{"formula": "ZrNi on InAlP2(110)", "xc": "ML-DFT (r2SCAN)", "interfacial energy [J/m²]": -0.39}
{"formula": "TiPt8 on F-terminated diamond(110)", "xc": "ML-DFT (r2SCAN)", "interfacial energy [J/m²]": -2.90}
{"formula": "MgIr2/GaAs(110) Schottky junction", "xc": "ML-DFT (r2SCAN)", "interfacial energy [J/m²]": 0.63}
{"formula": "ScGa2 on 3C-SiC(110)", "xc": "ML-DFT (r2SCAN)", "interfacial energy [J/m²]": 1.94}
{"formula": "Ga on ZnO(10-10)", "xc": "ML-DFT (r2SCAN)", "interfacial energy [J/m²]": 0.52}
{"formula": "AgZn/InGaAs2(001) Schottky junction", "xc": "ML-DFT (r2SCAN)", "interfacial energy [J/m²]": 0.67}
{"formula": "PtCoO2/Si(001) Schottky junction", "xc": "ML-DFT (r2SCAN)", "interfacial energy [J/m²]": -4.82}
{"formula": "TiSi/GaP(001) Schottky junction", "xc": "ML-DFT (r2SCAN)", "interfacial energy [J/m²]": 0.68}